A fitted model's guesses for materials that may not exist.

Calculations on Sc5CoCu3Rh in C2/m with ML-r2SCAN meta-GGA yield a T_Debye of 374 K.